Wherever a method is named below, the value is a machine-learned estimate of what it would give, not a calculation or measurement. Some random noise has been added.

What does ML-predicted HSE06 give for the interstitial binding energy (relative to the existing neutral cluster and a distant neutral interstitial, positive if bound) of the vacancy-centred Zn3V cluster in silicon with Al at an interstitial site attached? 3.47 eV.
Entry for the dopant-decorated vacancy P2AlV in germanium: ML-predicted HSE06 full dissociation energy (cost of separating the cluster into a vacancy and individual dopants, all neutral) = about 3.25 eV.
System: an interstitial S atom adjacent to a single Hf atom replacing Ge in Ge; functional: ML-predicted HSE06; binding energy (separated minus paired, all defects neutral): 1.8 eV.
For the interstitial-to-cluster binding energy for Ge (Fd-3m) containing the O interstitial attached to a complex of one vacancy and two Al on adjoining lattice sites (remark: all defects neutral), the ML-predicted HSE06 value is 3.7 eV.
Our ML-predicted HSE06 estimate of the pair binding energy for a defect pair in Ge with Ru occupying one Ge site next to B on a host lattice site (remark: all defects neutral) is 0.37 eV.
For the Zn3GaV complex in Si (Fd-3m), ML-predicted HSE06 gives the total binding energy (fully separated minus clustered, neutral charge states throughout) as 6.51 eV.
Note that the ML-predicted HSE06 neutral binding energy (referenced to the two isolated neutral defects, positive if pairing is favoured) for a monovacancy in the first coordination shell of substitutional La in silicon is 3.7 eV.
For reference, the ML-predicted HSE06 neutral-pair binding energy for interstitial Fe and the Sb-on-Si substitution on neighbouring sites in SiGe is about 0.28 eV.
Within the ML-predicted HSE06 approximation, the binding energy (drop in energy from two distant neutral defects to one neutral pair) for Br substituting for Si next to interstitial O in SiGe (F-43m) takes the value 1.0 eV.
For Al on the Ge sublattice and Nb occupying one Ge site in adjacent positions in the germanium lattice (remark: all defects neutral), the defect-defect binding energy expected from ML-predicted HSE06 is about 0.4 eV.
Next is one Cr atom in an interstitial position next to Y on the Si sublattice in SiGe, ordered as zinc blende (the real alloy is random), where ML-predicted HSE06 puts the binding energy (drop in energy from two distant neutral defects to one neutral pair) at 1.72 eV.
In ML-predicted HSE06, the binding energy of the added interstitial associated with the complex formed when an interstitial Sc atom joins the dopant-decorated vacancy InV in silicon (remark: all defects neutral) is 2.90 eV.
Method: ML-predicted HSE06; property: binding energy of the added interstitial; structure: the defect in Si made by adding a single N interstitial to a vacancy whose nearest neighbours include one Te (remark: all defects neutral); value: 4.3 eV.
The interstitial binding energy (relative to the existing neutral cluster and a distant neutral interstitial, positive if bound) for the defect in Ge (Fd-3m) made by adding a single Pd interstitial to a cluster of four Be substituted next to a vacancy, according to ML-predicted HSE06, is 2.5 eV.
Evaluating the association energy (energy released on pairing, with all species neutral) for SiGe, ordered as zinc blende (the real alloy is random) with the Be-on-Si substitution sitting right next to N occupying one Ge site with ML-predicted HSE06 gives 1.6 eV.
ML-predicted HSE06 puts the neutral complex binding energy for a pair of adjacent defects in SiGe, ordered as zinc blende (the real alloy is random) comprising a single Co atom replacing Si and one Be atom in place of a host Ge atom at 0.7 eV.
